These calculated values have been blurred a little, so none is exact.

Question: For substitutional S on Si site 1 (2 Ge and 2 Si neighbors) in layer 1 of the a-Ti0.50(Si,Ge)0.50/Si0.5Ge0.5 interface (sample 12), what is the segregation energy from the bulk in approximate r2SCAN (Ansatz, unrelaxed)? Answer: about -1.5 eV.
Turning to the As-doped a-Ti0.50(Si,Ge)0.50/Si0.5Ge0.5 contact (sample 22, dopant on Ge site 3 in plane 5, with 2 Ge and 2 Si neighbors), the approximate r2SCAN (VASP, relaxed, k points: 4) segregation energy from the bulk amounts to about -0.24 eV.
We report the approximate r2SCAN (VASP, relaxed, spin orbit: False) segregation energy from the bulk for sample 3 of the contact of amorphous Ni0.50Si0.50 on silicon with Si replaced by In at plane 3, site 2 (4 Si neighbours) as 0.11 eV.
With approximate r2SCAN (VASP, relaxed), the segregation energy from the bulk for Se substituting for Si in atomic layer 1 (site 4, coordinated by 4 Ti, 1 Ge and 2 Si) in sample 2 of an amorphous Ti0.50(Si,Ge)0.50 contact on Si0.5Ge0.5 is about -1.56 eV.
When sample 1 of the contact of amorphous Co0.50Si0.50 on silicon with Si replaced by P at plane 4, site 2 (4 Si neighbours) is treated with approximate HSE06+SOC, the segregation energy from the bulk is -0.8 eV.
Approximate r2SCAN (VASP, relaxed) puts the segregation energy from the bulk for Sb_Si in the film at the a-Ti0.50(Si,Ge)0.50/Si0.5Ge0.5 interface (sample 12, site 6, neighbors: 4 Ti, 1 Ge, 1 Si) at -0.80 eV.
What does approximate r2SCAN (VASP, relaxed) give for the segregation energy from the bulk of Se for Si in plane 2 (site 1, with 2 Ge and 2 Si as neighbours) at a contact of amorphous Ti0.50(Si,Ge)0.50 on Si0.5Ge0.5, wide sample 4? -1.18 eV.
Our approximate HSE06+SOC estimate of the segregation energy from the bulk for sulfur replacing silicon at site 3 (surrounded by 3 Ti and 3 Si) in atomic plane 2 of sample 11 of an amorphous Ti0.50Si0.50 contact on silicon is -2.2 eV.
The approximate HSE06+SOC prediction for the segregation energy from the bulk of indium replacing silicon at site 2 (surrounded by 1 Hf and 4 Si) in atomic plane 2 of sample 3 of an amorphous Hf0.50Si0.50 contact on silicon is -1.5 eV.
The short answer is that the approximate HSE06+SOC segregation energy from the bulk for sample 2 of the contact of amorphous Mo0.33Si0.67 on silicon with Si replaced by Sn at plane 3, site 2 (4 Si neighbours) is 0.1 eV.
When indium replacing silicon at site 1 (surrounded by 4 Ti and 3 Si) in atomic plane 1 of sample 3 of an amorphous Ti0.50Si0.50 contact on silicon is treated with approximate r2SCAN (VASP, relaxed, spin orbit: False), the segregation energy from the bulk is about -0.9 eV.
For As for Si in plane 5 (site 1, with 4 Si as neighbours) at a contact of amorphous Ti0.50Si0.50 on Si, sample 3, the segregation energy from the bulk at the approximate HSE06+SOC level of theory is -0.3 eV.
The segregation energy from the bulk obtained with approximate HSE06+SOC for In substituting for Si in plane 2 (site 2, 4 Si neighbors) at the a-Ti0.50Si0.50/Si interface, wide sample 4 is -2.6 eV.
